Estimates for ideal, clean interfaces

{"formula": "KSmS2 (0001)/CaZnF4 (112) interface", "xc": "ML-estimated r²SCAN+rVV10", "work of separation [J/m²]": 0.31}
{"formula": "P6/mmm YSi2(11-20) on Pm-3n Mo3Ge(111)", "xc": "ML-estimated r²SCAN+rVV10", "work of separation [J/m²]": 3.64}
{"formula": "Bi2Ru2O7 (100)/Nb2Se3 (10-1) interface", "xc": "ML-estimated r²SCAN+rVV10", "work of separation [J/m²]": 0.93}
{"formula": "Sn (100)/orthorhombic perovskite-type CaTiO3 (001) stack", "xc": "ML-estimated r²SCAN+rVV10", "remark": "this method failed a lab check: a work of adhesion's change between two substrates", "work of separation [J/m²]": 0.55}